According to ML-r2SCAN+rVV10 with HSE06 band edges, Cu(111) on a rutile-type TiO2(100) substrate has an n-type Schottky barrier of 0.28 eV. At the ML-r2SCAN+rVV10 with HSE06 band edges level, TiAl(101) on LiYF4(112) (scheelite structure) shows an n-type Schottky barrier of 3.41 eV. At the ML-r2SCAN+rVV10 with HSE06 band edges level, Ni(111) on a HfGeO4(001) substrate shows an n-type Schottky barrier of 2.09 eV. According to ML-r2SCAN+rVV10 with HSE06 band edges, CuPd(110) on ZrSiO4(101) (zircon structure) has an n-type Schottky barrier of 3.42 eV. According to ML-r2SCAN+rVV10 with HSE06 band edges, Ru(0001) on CdF2(110) (fluorite structure) has an n-type Schottky barrier of 0.73 eV. At the ML-r2SCAN+rVV10 with HSE06 band edges level, Cu(111) on an YOF(0001) substrate shows an n-type Schottky barrier of 3.34 eV. According to ML-r2SCAN+rVV10 with HSE06 band edges, Co(0001) on a Ta3N5(110) substrate has an n-type Schottky barrier of 0.41 eV. At the ML-r2SCAN+rVV10 with HSE06 band edges level, TiN(001) on a CaCO3(10−14) substrate shows an n-type Schottky barrier of 2.23 eV. At the ML-r2SCAN+rVV10 with HSE06 band edges level, Re(0001) on Y2Si2O7(110) (thortveitite structure) shows an n-type Schottky barrier of 2.33 eV. According to ML-r2SCAN+rVV10 with HSE06 band edges, Nb(110) on a corundum-type In2O3(11−20) substrate has an n-type Schottky barrier of -0.74 eV. At the ML-r2SCAN+rVV10 with HSE06 band edges level, CuPd(110) on a corundum-type Al2O3(01−12) substrate shows an n-type Schottky barrier of 4.45 eV. According to ML-r2SCAN+rVV10 with HSE06 band edges, Fe(110) on BeAl2O4(100) (olivine structure) has an n-type Schottky barrier of 4.70 eV. At the ML-r2SCAN+rVV10 with HSE06 band edges level, NiAl(110) on YF3(111) (β-YF3 structure) shows an n-type Schottky barrier of 3.73 eV. According to ML-r2SCAN+rVV10 with HSE06 band edges, Tl(0001) on a Sr-terminated SrZrO3(010) substrate has an n-type Schottky barrier of 2.14 eV. At the ML-r2SCAN+rVV10 with HSE06 band edges level, Al3Sc(111) on a Zr-terminated CaZrO3(010) substrate shows an n-type Schottky barrier of 1.63 eV. According to ML-r2SCAN+rVV10 with HSE06 band edges, Tl(0001) on a zinc blende-type BN(110) substrate has an n-type Schottky barrier of 1.74 eV. According to ML-r2SCAN+rVV10 with HSE06 band edges, Y(0001) on Pb-ended PbTiO3(100) (tetragonal perovskite structure) has an n-type Schottky barrier of 0.53 eV. According to ML-r2SCAN+rVV10 with HSE06 band edges, Hf(0001) on a ZnTiO3(0001) substrate has an n-type Schottky barrier of 0.72 eV. At the ML-r2SCAN+rVV10 with HSE06 band edges level, Zr(0001) on LiCl(001) (rock salt structure) shows an n-type Schottky barrier of 2.83 eV. According to ML-r2SCAN+rVV10 with HSE06 band edges, Zn(0001) on MgF2(110) (rutile structure) has an n-type Schottky barrier of 2.41 eV. At the ML-r2SCAN+rVV10 with HSE06 band edges level, W(110) on a LaInO3(001) substrate shows an n-type Schottky barrier of 0.89 eV. At the ML-r2SCAN+rVV10 with HSE06 band edges level, Pb(111) on a rutile-type GeO2(100) substrate shows an n-type Schottky barrier of -0.32 eV. At the ML-r2SCAN+rVV10 with HSE06 band edges level, Ru(0001) on a LiYF4(112) substrate shows an n-type Schottky barrier of 4.23 eV. According to ML-r2SCAN+rVV10 with HSE06 band edges, Pb(111) on a brookite-type TiO2(001) substrate has an n-type Schottky barrier of 0.43 eV.